These calculated values have been blurred a little, so none is exact.

In this work, the CBO (GaS − PbFI) for a GaS/PbFI van der Waals heterostructure at the approximate r²SCAN+rVV10 with HSE06 band edges level is about 0.40 eV.
For the CBO (In2Se3-tet − Mo0.25W0.75Te2) of an In2Se3-tet/MoxW1−xTe2 (x = 0.25) van der Waals heterostructure, approximate r²SCAN+rVV10 with HSE06 band edges yields about -0.65 eV.
The value we adopt for the approximate r²SCAN+rVV10 with HSE06 band edges CBO (ZrSeS − PtTeSe) of a ZrSeS/PtTeSe van der Waals heterostructure is -0.4 eV.
The approximate r²SCAN+rVV10 with HSE06 band edges prediction for the CBO (antimonene − InSe) of antimonene on InSe is about 0.9 eV.
